Properties predicted by machine learning for possibly hypothetical materials

According to ML-r2SCAN, Mn2Nb2Ag3Pd12Se13 (P-6m2) has a reflectivity for light of wavelength 650 nm of 45 %.
At the ML-r2SCAN level, Sr₇CuNi₈S₁₆ (P2/m) shows a mean ε2 over 800–2500 nm (interband only, no Drude term) of 10.
According to ML-r2SCAN, Ba₂Ga₇C (P4̄m2) has a bulk modulus −V(∂P/∂V) of 58 GPa.
At the ML-r2SCAN level, Na₂Au₂Zn (I4/mmm) shows a bare conduction-electron plasma energy Ep of 5.9 eV.
According to ML-r2SCAN, YSc₂Fe₄Pd₂Al₆ (I4/mmm) has a saturation magnetisation μ_0M_s of 0.21 T.
At the ML-r2SCAN level, SrEuTi₂Ru₂O₁₂ (Fddd) shows a reflectivity for light of wavelength 633 nm of 23 %.
According to ML-r2SCAN + spin-orbit coupling, P₃I₇BrCl₇ (P3̄1m) has an Eg (r2SCAN+SOC) of 1.2 eV.
At the ML-r2SCAN+rVV10 level, TiVRuSi (F-43m) shows a calculated density of 6.9 g/cm^3.
According to ML-r2SCAN+rVV10, Fr₃ScTl₃H₂Cl₇ (C2/m) has a cohesive energy (E_coh) of 3.4 eV/atom.
At the ML-r2SCAN level, La2SiNi18As4Rh15 (P-6m2) shows an imaginary relative permittivity (2nk) at 633 nm of 25.
At the ML-r2SCAN+U shifted to the HSE06 gap level, AcPuCl₂F₄ (C2/m) shows an ideal solar cell efficiency for a 0.5 μm thick absorber with direct absorption only of 0 %.
According to ML-r2SCAN+rVV10, ZnGa2Te2Se2 (P1) has an electron DOS mass mde of 0.22 m₀.
At the ML-r2SCAN with HSE06's shift level, amorphous Ta47W38Ti15 oxide (remark: a learned potential made the glass; this method failed a lab check) shows a refractive index n at λ = 633 nm of 2.03.
According to ML-r2SCAN+rVV10, Cu₃MgTe₄ (P3m1) has an energetic preference for ferromagnetism over the lowest-lying alternative ordering of -1 meV per magnetic atom.
According to ML-r2SCAN, Ca₃BeSn₂Ge₂N₈ (P2₁/m) has a width of the largest phonon bandgap of 29 cm⁻¹.
At the ML-r2SCAN level, La₄Mg₃Cu₆H₁₂IrRu₆ (Pm) shows a bulk modulus −V(∂P/∂V) of 111 GPa.
At the ML-r2SCAN level, a (213̄4)-oriented LaGd₃Zn₆C₂O₁₆ surface (R3̄) shows an azimuthally averaged tensile surface stress of 0.2 N/m.
According to ML-r2SCAN+rVV10 with HSE06 band edges, P-6m2 WN(0001) on Fm-3m Xe(110) (remark: this method failed a lab check) has a Schottky barrier height for holes of 3.0 eV.
At the ML-r2SCAN level, Dy₄RhAu (P4/mmm) shows a reflectivity for light of wavelength 450 nm of 44 %.
At the ML-r2SCAN+U level, ScTa₃O₆ (R3̄) shows a Fröhlich polaron constant α of conduction electrons of 2.1.
According to ML-HSE06 + spin-orbit coupling, the junction between GaAsSb (Sb fraction 0.25) and AlGaAs (Al fraction 0.75) (substrate: GaAs(001)) has an estimated band gap Eg of GaAs₀.₇₅Sb₀.₂₅ of 0.9 eV.
According to ML-r2SCAN, CaNi₂Ga₅ (Immm) has a reflectivity for light of wavelength 650 nm of 62 %.
At the ML-r2SCAN level, Ni₈SbMo₂ (C2/m) shows a CIE 1976 lightness of 83.
At the ML-r2SCAN with HSE06 band edges level, nitrogen substituting for sulfur (N_S) in Ca₆SnS₈ (Fm3̄m) (in the growth limit that most favours this defect) (remark: further charges may be stable) shows a ΔEf(q = +2) with the Fermi energy at the VBM of 2.7 eV.